Estimates, from a fitted model

Columns: ML-estimated Young's modulus [gigapascals]; ML-estimated T_m [kelvin]
Zr0.19Nb0.81C | 480 3571
P63/mmc Fe13Cd126 | 55 677
MnNi2ReSc2 | 170 1554
Bi4MnPd2 | 47 779
Zn0.99As0.01O | 120 2106
Fm-3m Zr0.87V0.13C | 400 3257
AgSrPSe4 | 40 1028
Cl5HfNbTaTiV | 90 1307
Ta0.6Mn2.4 | 240 1777
AsNiPt | 100 1221
Zr3.7Sn0.3 | 110 1804
Cu0.85Cl0.15 | 90 1074
AlBTa | 340 2386
Ge3O12Yb4 | 170 2122
ScOGe0.83V0.17 | 160 1753
SnGe0.95Si0.05 | 78 733
Gd1.6Tb2.4Co2In0.97Ge4 | 130 1602
Cs2NaZn2H5C4S14 | 17 589
Co2Fe0.6Cr0.4Si | 250 1584
CoPdZn | 140 1257
Ti0.8585Zr0.0266Cr0.112O0.0018 | 110 1504
P63mc Si0.99Ge0.01B0.015C1.017 | 420 2568
I4/mmm Fe2Ge2Sr | 110 1386
Ba2B2Mn | 41 1229